Se impurity in HCP Co at T = 750 K by ML-r2SCAN meta-GGA => free energy of grain boundary segregation -0.7 eV
MgPNS2 (I-4, no. 82) by ML-r2SCAN meta-GGA => predicted bandgap energy 3.6 eV
amorphous Si54Sc46 oxynitride with 5% N by ML-HSE06 hybrid DFT (remark: a learned potential made the glass) => predicted gap with tail states 5.0 eV
BaCuSnP (P4/nmm, no. 129) by ML-DFT (PBEsol) => B_0 51 GPa